Machine-learning estimates for known or invented materials:

ML-r2SCAN gives Ag1 As3 Cd3 Na2 O12 (Pnma) a bulk modulus K of 79 GPa. ML-r2SCAN predicts that CaBiAlO4 (Pnma) has a bulk modulus K of 97 GPa. ML-r2SCAN predicts that Ga1 Sn1 Zr6 (Pm$\bar{3}$) has a G of 51 GPa. ML-r2SCAN+rVV10 with HSE06 band edges predicts that R-3m PdCoO2(0001) on Cmc21 Mg2PN3(100) (remark: this method failed a lab check) has a barrier height Φ$_{Bn}$ of 3.20 eV. ML-r2SCAN with HSE06 band edges predicts that Cu on Ca's site in Ca3AlP3 (Pnma) (in the growth that favours it most) (remark: further charges may be stable) has a defect formation enthalpy with the Fermi energy at midgap of 1.42 eV. ML-r2SCAN gives Co1 Mo1 Ni2 O6 (Cmmm) an average electron effective mass of 2.72 m_0. ML-r2SCAN gives the (111) surface of ZrMoN (P4/nmm) an E$_{vac}$ − E$_F$ of 3.46 eV. ML-r2SCAN+rVV10 gives the (110) surface of MgGeN2 (I-42d) an ionization potential (IP) of 5.62 eV. ML-HSE06 gives C$_{26}$H$_{36}$Cd$_2$O$_2$Se$_6$ (P$\bar{1}$) an estimated VBM–CBM gap of 3.49 eV. ML-HSE06 predicts that Fe1 O8 Pd1 Sc5 Te1 (R3) has an estimated VBM–CBM gap of 1.03 eV. ML-r2SCAN predicts that an Ag contact to 4H-SiC(000$\bar{1}$) has a specific interfacial energy of 2.08 J/m^2. ML-r2SCAN+rVV10 predicts that amorphous Pt62Mg33Si5 oxynitride with 50% N (remark: a learned potential made the glass) has a Young's modulus of 104 GPa.